Machine-learning estimates for real and hypothetical materials (not simulated directly).

Task: estimate the ML-DFT (r2SCAN) result for one copper and one protactinium atom with their lattice sites swapped in Cu3O8Pa2 (space group P21/c, no. 14) (charge: 0).
Answer: swap energy ΔE_swap for two nearby atoms 2.43 eV

Task: estimate the ML-r²SCAN+rVV10 result for one indium and one sulfur atom with their lattice sites swapped in In2S (space group Cmcm, no. 63) (charge: 0).
Answer: swap energy ΔE_swap for two nearby atoms 1.02 eV

Q: What does ML-DFT (r2SCAN) give for one arsenic and one beryllium atom with their lattice sites swapped in AsBe2P (space group P212121, no. 19) (charge: 0)?
A: The swap energy ΔE_swap for two nearby atoms is 3.25 eV.

Task: estimate the ML-r²SCAN+rVV10 result for one tin and one germanium atom with their lattice sites swapped in F6GeSn (space group P2/c, no. 13) (charge: 0).
Answer: swap energy ΔE_swap for two nearby atoms 1.54 eV

Task: estimate the ML-DFT (r2SCAN) result for one bismuth and one zirconium atom with their lattice sites swapped in BiIn4RuZr6 (space group P-6m2, no. 187) (charge: 0).
Answer: swap energy ΔE_swap for two nearby atoms 1.74 eV

Q: What does ML-DFT (r2SCAN) give for one magnesium and one palladium atom with their lattice sites swapped in MgPd3 (space group I4/mmm, no. 139) (charge: 0)?
A: The swap energy ΔE_swap for two nearby atoms is 0.48 eV.

Q: What does ML-r²SCAN+rVV10 give for one phosphorus and one sodium atom with their lattice sites swapped in NaP2Pa (space group R-3m, no. 166) (charge: 0)?
A: The swap energy ΔE_swap for two nearby atoms is 3.57 eV.

Q: What does ML-DFT (r2SCAN) give for one indium and one neodymium atom with their lattice sites swapped in InNNd3 (space group Pm-3m, no. 221) (charge: 0)?
A: The swap energy ΔE_swap for two nearby atoms is 4.84 eV.

Q: What does ML-DFT (r2SCAN) give for one americium and one sulfur atom with their lattice sites swapped in AmS2 (space group P21/c, no. 14) (charge: 0)?
A: The swap energy ΔE_swap for two nearby atoms is 4.55 eV.

Q: What does ML-r²SCAN+rVV10 give for one gold and one copper atom with their lattice sites swapped in Ag2Au3Cu3S10Sn2 (space group Pmn21, no. 31) (charge: 0)?
A: The swap energy ΔE_swap for two nearby atoms is 0.32 eV.

Task: estimate the ML-DFT (r2SCAN) result for Nb and Bi on each other's sites in BiNbO4 (space group C2/c) (charge: 0).
Answer: swap energy ΔE_swap for two nearby atoms 2.61 eV

Task: estimate the ML-DFT (r2SCAN) result for Au and La on each other's sites in LiLa4AuO8 (space group Cmmm) (charge: 0).
Answer: swap energy ΔE_swap for two nearby atoms 3.15 eV

Task: estimate the ML-DFT (r2SCAN) result for one magnesium and one cobalt atom with their lattice sites swapped in Co2Mg (space group R-3m, no. 166) (charge: 0).
Answer: swap energy ΔE_swap for two nearby atoms 1.18 eV

Q: What does ML-DFT (r2SCAN) give for Fe and As on each other's sites in Fe4As (space group I4/m) (charge: 0)?
A: The swap energy ΔE_swap for two nearby atoms is 0.92 eV.

Task: estimate the ML-DFT (r2SCAN) result for one barium and one yttrium atom with their lattice sites swapped in As6BaBe3O22Y2 (space group Pnma, no. 62) (charge: 0).
Answer: swap energy ΔE_swap for two nearby atoms 2.48 eV

Task: estimate the ML-r²SCAN+rVV10 result for one bismuth and one sulfur atom with their lattice sites swapped in Bi2S3 (space group R-3m, no. 166) (charge: 0).
Answer: swap energy ΔE_swap for two nearby atoms 2.80 eV